Sc2FeIr4B4 (space group R3, rhombohedral) by ML-DFT (r2SCAN) → elastic constant (C33) 395 GPa
C4F6ClLiN2 (space group Pca21, orthorhombic) by ML-r2SCAN+rVV10 shifted to the HSE06 gap → Abbe number 50.0
TlHfF5 (space group P-43m, cubic) by ML-DFT (r2SCAN) → Debye temperature of the mean phonon frequency 451 K
Sc6In2N5 (space group P63/mmc, hexagonal) by ML-r2SCAN+rVV10 → resistivity times mean free path along worst axis 254 ×10⁻¹⁶ Ω m²